Output of a DFT surrogate for materials that may not exist.

Calculations on the (102) surface of Ti4CrInGa2 intermetallic (space group P4/mmm) with ML-DFT (r2SCAN) yield a work function of 4.28 eV.
With ML-DFT (r2SCAN), we obtain for YZr2Rh intermetallic (space group Immm) a free-carrier plasma frequency of 4.16 eV.
With ML-hybrid DFT (HSE06), we obtain for C6H5FN2O (space group P2_1/c) a predicted energy band gap of 4.10 eV.
Calculations on Ni3Au in contact with a-HfO2 with ML-DFT (r2SCAN) (remark: a learned potential made the glass; this method failed a lab check) yield an effective work function of the metal on the dielectric of 4.43 eV.
With ML-DFT (r2SCAN), we obtain for amorphous SiO2/HfO2 with a mixed-oxide dipole layer (75% Na, 25% P) (remark: a learned potential made the glass; this method failed a lab check; the HfO2 is largely crystalline) a threshold-voltage change (ΔVTH) of -1.279 V.
Calculations on Sc8Zr7Co6 intermetallic (space group P-31m) with ML-DFT (r2SCAN) yield a formation energy of -0.09 eV/atom.
Calculations on an Y2C(0001)/hexagonal MoTe2(0001) stack with ML-r²SCAN+rVV10 (remark: this method failed a lab check) yield a work of separation of 1.42 J/m^2.
Calculations on the (100) surface of Ga1 N11 P6 (space group Cm) with ML-DFT (r2SCAN) yield an IP of 6.53 eV.